ML estimates for possibly hypothetical materials (not calculations)

an ML model of a learned potential predicts that amorphous Ti18.3Si11.9La3.7O66 has a mass density ρ_m of 3.8 g/cc.

ML-r2SCAN, from the Fermi surface gives SrNiCuSi (No. 187) a mean intraband plasma frequency of 5.2 eV.

ML-r2SCAN+rVV10 predicts that amorphous Si0.567C0.067N0.367:H (10 at.% H, mass density 2.350 g cm⁻³) (remark: a learned potential made the glass) has a Young's modulus of elasticity of 142 GPa.

ML-r2SCAN+rVV10 predicts that monolayer SnO on Pd(110) has an unrelaxed work of separation W_sep of 2.6 J/m2.

an ML model of a learned potential gives amorphous Si15.4Al15.1Ta4.6O64.9 a mass density ρ_m of 3.2 g/cc.

ML-r2SCAN gives NaLuO2 (No. 166) (remark: without LO-TO splitting) a highest-frequency Γ mode without LO–TO splitting of 506 cm^-1.

ML-r2SCAN predicts that AuY/Al2O3 (remark: a learned potential made the glass) has an unrelaxed work of separation of 2.6 J/m2.

ML-r2SCAN with HSE06's shift gives amorphous silicon-arsenic-tellurium (17 at.% Si, 36 at.% As and 47 at.% Te) (remark: a learned potential made the glass; this method failed a lab check) an estimated band gap energy by the Tauc method of 0.9 eV.